Estimates, from a fitted model

Columns: ML-estimated elastic constant C11 [gigapascals]; ML-estimated heat conductivity [W/mK]; ML-estimated incompressibility [GPa]
PbMg₀.₂₈Nb₀.₇₂O₃: 150, 1.30, 100
LaAlCuO4: 291, 4.30, 152
hexagonal Gd₂Ta (#191): 102, 8.7, 60
HfNbB: 342, 42.0, 193
Mo₃Sb₃.₁Te₃.₉: 141, 3.61, 73
DySe: 213, 20.8, 84
Pr₂AlBO₆: 298, 3.64, 173
Al₀.₉Ir₀.₁: 183, 28.7, 102
Ag₀.₉₂Au₀.₀₈: 137, 302, 109
CuCoNi: 243, 111, 164
Nb0.85Hf0.15C0.93: 608, 28.6, 286
Ti₀.₈₅NbVP₀.₁₅: 217, 10.6, 159
Ce₀.₀₃Y₀.₉₇B₅.₇: 460, 43.3, 168
Mo0.5Sc0.5: 185, 38.7, 118
Pt₂SiO₄: 324, 15.0, 210
Rb₂PtBr₆: 20.5, 0.65, 13.9